The numbers that follow are not calculations or measurements: all are machine-learned estimates of what the specified method would give. Some random noise has been added.

Entry for Ir(111) deposited over 5.7 atoms/nm² of N on Ti-ended Ti5Si3(10-11) (Mn5Si3 structure) (remark: not checked against measurements): ML-r2SCAN separation energy per unit area (after relaxation, impurity kept on the side that minimizes the energy) = 3.2 J/m2.
Next is TiO2-ended cubic perovskite-type BaTiO3(001) covered first with S impurities at 4.2e14 cm⁻² and then with Nb(110) (remark: this method failed a lab check: a work of adhesion's change between two substrates), where ML-r2SCAN+rVV10 puts the work of separation (relaxed separated slabs minus the joined interface, per unit area, with the impurity on its preferred side) at 0.6 J/m².
Using ML-r2SCAN+rVV10, we find that the relaxed adhesion energy (work per area to split the interface, minimized over which surface keeps the impurity) for a film of Ga(010) on fluorite-type NiSi2(110) with an amount of Ti equivalent to 0.62 ML at the interface (remark: this method has passed no lab check, and failed one on pairs that react) is about 2.22 J/m2.
Next is the In(101)/Al-ended aluminium diboride-type AlB2(0001) junction incorporating F at 2.9 atoms per nm² (remark: not checked against measurements), where ML-r2SCAN puts the relaxed work of separation at 0.6 J/m2.
Applied to the Ta(110)/Ti2N(111) (anti-rutile structure) interface with 2/3 ML of N (remark: not checked against measurements), ML-r2SCAN gives the relaxed work of adhesion as 2.7 J/m².
Estimated separation energy per unit area (after relaxation, impurity kept on the side that minimizes the energy) for Sb(0001) bonded to Zr-ended ZrB2(0001) (aluminium diboride structure) with 8.7e14 C atoms per square centimetre in between (remark: this method has passed no lab check, and failed one on pairs that react) (ML-r2SCAN+rVV10): 0.74 J/m².
The table lists the ML-r2SCAN+rVV10 separation energy per unit area (after relaxation, impurity kept on the side that minimizes the energy) for an overlayer of Pt(001) on WO3(010) (monoclinic tungsten trioxide structure) with N at an areal density of 3.6 nm^-2 at the buried interface (remark: this method failed a lab check: a work of adhesion's change between two substrates) as about 0.4 J/m².
